| Compound | Symmetry | System | Functional | Result |
|---|---|---|---|---|
| TaRh6Au5 | Cmmm | (010) surface | ML-RPBE | DFT-RPBE adsorption energy E_ads of H 0.0 eV |
| AlPtGe | Pnma | (101) surface | an ML model of the study of adsorption in HSE06 (starting from r2SCAN's structures) | adsorption energy E_ads of H at the HSE06 level -0.4 eV |
| trigonal GeS35W18(01-11) surface | P3m1 | - | ML-DFT-r2SCAN | r²SCAN ΔE_ads(H) -0.7 eV |
| V2B | I4/mcm | (001) surface | ML-RPBE | DFT-RPBE adsorption energy E_ads of O -2.4 eV |
| monoclinic MoO6Te(010) surface | P2/c | - | an ML model of the study of adsorption in HSE06+D4 (starting from r2SCAN's structures) | ΔE_ads(OH) at the HSE06-D4 level 1.8 eV |
| ZnAlAsO | R3m | (11-20) surface | ML-DFT-r2SCAN | r²SCAN ΔE_ads(H) -0.1 eV |
| rhombohedral Bi3I2Pt2(0001) surface | R-3m | - | ML-RPBE | DFT-RPBE CO adsorption energy 0.0 eV |
| Nb2VPO10 | Pnma | (100) surface | an ML model of the study of adsorption in HSE06+D4 (starting from r2SCAN+rVV10's structures) | adsorption energy of oxygen from HSE06 with the D4 dispersion correction 3.6 eV |
| V4Cd2C3 | P-3m1 | (0001) surface | ML-DFT-r2SCAN | adsorption energy of OOH calculated with the r²SCAN functional 3.8 eV |
| orthorhombic CuMn3PbPt5(001) surface | Pmm2 | - | ML-RPBE | DFT-RPBE adsorption energy E_ads of H -0.2 eV |
| NaRh6Sb4 | P6/mmm | (10-10) surface | ML-RPBE | DFT-RPBE adsorption energy E_ads of C 2.2 eV |
| monoclinic BaCoO3 (barium cobaltite) | C2/m | (100) surface plane | an ML model of the study of adsorption in HSE06 (starting from r2SCAN's structures) | adsorption energy E_ads of S at the HSE06 level 0.3 eV |
| trigonal ordered Mn2Ga0.5Al0.5(10-12) surface | P-3m1 | - | ML-BEEF-vdW, on RPBE's structures | adsorption energy ΔE_H calculated with the BEEF-vdW functional -0.6 eV |
| NiO3Pr perovskite(010) surface | Pnma | - | ML-RPBE | DFT-RPBE adsorption energy E_ads of N 1.7 eV |
| orthorhombic Cr6GaSb(111) surface | Fmmm | - | ML-RPBE | DFT-RPBE adsorption energy E_ads of N -1.3 eV |
| hexagonal ordered Co3Sn0.5Si0.5(10-10) surface | P-6m2 | - | ML-RPBE | DFT-RPBE adsorption energy E_ads of O 0.2 eV |
| trigonal C3CsSe6Ta6(10-11) surface | P-31m | - | ML-RPBE | DFT-RPBE adsorption energy E_ads of S -0.6 eV |
| cubic Se4TeZn2(100) surface | Fd-3m | - | ML-DFT-r2SCAN | adsorption energy of OOH calculated with the r²SCAN functional 4.2 eV |
| Ba3Ra4ZnO15 | Cc | (010) surface | an ML model of the study of adsorption in HSE06+D4 (starting from r2SCAN's structures) | ΔE_ads(NH3) at the HSE06-D4 level -1.2 eV |
| tetragonal WO2 (tungsten dioxide) | P42/mnm | (110) surface plane | ML-RPBE | DFT-RPBE adsorption energy E_ads of Cl -1.8 eV |
| orthorhombic Cl4MgNa2(001) surface | Imma | - | ML-DFT-r2SCAN | r²SCAN ΔE_ads(S) 1.1 eV |
| orthorhombic Pd3PtSr4(021) surface | Pmm2 | - | ML-RPBE | DFT-RPBE adsorption energy E_ads of Cl -2.4 eV |
| LuMnB2 | Pnma | (012) surface | an ML model of the study of adsorption in HSE06+D4 (starting from r2SCAN's structures) | ΔE_ads(HCOO) at the HSE06-D4 level -3.8 eV |
| Sc7Si3 | P312 | (0001) surface | ML-RPBE | DFT-RPBE adsorption energy E_ads of H -1.1 eV |
| orthorhombic SrBi2Ta2O9 (SBT) | Cmc21 | (100) surface plane | ML-RPBE | DFT-RPBE adsorption energy E_ads of C 4.3 eV |
| Hf2S | P63/mmc | (11-23) surface | ML-RPBE | DFT-RPBE adsorption energy E_ads of H -1.2 eV |
| orthorhombic GeLaLiO4(121) surface | Pbcn | - | an ML model of the study of adsorption in HSE06 (starting from r2SCAN's structures) | adsorption energy E_ads of F at the HSE06 level 0.6 eV |
| MgZrCu4 | F-43m | (210) surface | an ML model of the study of adsorption in HSE06+D4 (starting from r2SCAN's structures) | adsorption energy of hydrogen from HSE06 with the D4 dispersion correction -0.9 eV |
| hexagonal MoRh5(10-10) surface | P-62m | - | ML-DFT-r2SCAN | r²SCAN ΔE_ads(S) -2.8 eV |
| tetragonal ClGaGe(001) surface | P4/nmm | - | ML-RPBE | DFT-RPBE adsorption energy E_ads of H 0.9 eV |
| monoclinic CaNiSr(10-1) surface | P21/m | - | an ML model of the study of adsorption in HSE06 (starting from r2SCAN's structures) | adsorption energy E_ads of H at the HSE06 level -0.7 eV |
| monoclinic CaGeNi(001) surface | P21/c | - | ML-RPBE | DFT-RPBE adsorption energy E_ads of N 0.1 eV |